Read every value below as a machine-learned estimate of what the stated method would give, not as a calculation or measurement. Some random noise has been added.

Result for the 1NN complex of the Cu-on-Ge substitution with an extra Hf atom between lattice sites in germanium, ML-estimated HSE06 level, complex binding energy (sum of the two neutral formation energies minus that of the neutral pair): 2.5 eV.
Property: relaxed separation work; system: FeB-type TiB(101) covered first with N at 2/3 monolayer coverage and then with Cr(110) (remark: not checked against measurements); ML-estimated r2SCAN value: about 3.4 J/m².
The binding energy that ML-estimated HSE06 assigns to Bi occupying one O site and one Pd atom in an interstitial position on neighbouring sites in anatase TiO2 (remark: all defects neutral) is 2.94 eV.
For a cluster of three N and one P substituted next to a vacancy in Ge (Fd-3m), the ML-estimated HSE06 total binding energy (fully separated minus clustered, neutral charge states throughout) is about 6.24 eV.
Going by ML-estimated HSE06, the incremental interstitial binding energy for the complex formed when interstitial Au joins the dopant-decorated vacancy SeV in Si (remark: all defects neutral) should be 5.1 eV.
In the case of CaF2 containing a single F vacancy and a single Na interstitial as nearest neighbours, the neutral-pair binding energy (positive when the pair is more stable than its separate neutral parts) from ML-estimated HSE06 is about 1.5 eV.
Entry for an overlayer of Ni(111) on LaOBr(001) (matlockite structure) with F impurities at 2.3e14 cm⁻² at the buried interface (remark: not checked against measurements): ML-estimated r2SCAN relaxed separation work (lower of the values for leaving the impurity on the film or on the substrate) = 0.38 J/m².
For interstitial Ni in the interfacial region of Na/SiGe(110) (remark: an idealized interface), ML-estimated r2SCAN gives the segregation energy (final minus initial energy as the dopant leaves the semiconductor interior for the best interface site) as -0.8 eV.
Checked the ML-estimated r2SCAN dopant segregation energy (best interface site relative to the semiconductor interior, negative if the interface is preferred) for P on the Si sublattice located at the SiGe3(001)/amorphous Tm0.7Al0.3O0.91N0.39 boundary (remark: an idealized interface; a learned potential made the glass) and got -1.1 eV.
Estimated neutral complex binding energy for a single Zr atom replacing Ge adjacent to an interstitial Mn atom in SiGe, ordered as zinc blende (the real alloy is random) (ML-estimated HSE06): 0.67 eV.
Estimated pair binding energy (energy of the isolated neutral defects minus that of the neutral pair) for a single B interstitial directly beside interstitial C in Al2O3 (C2/m) (ML-estimated HSE06): about 5.4 eV.
If you need the relaxed separation work (lower of the values for leaving the impurity on the film or on the substrate) for Fe2P-type Pd2Si(10-11) covered first with an amount of N equivalent to 0.27 ML and then with Cu(111) (remark: not checked against measurements), ML-estimated r2SCAN gives 2.13 J/m².
Here the binding energy (neutral pair relative to its separate neutral parts, positive if bound) for interstitial Li next to the Sb-on-Mo substitution in MoS2 (P63/mmc) is given by ML-estimated HSE06 as about 1.6 eV.
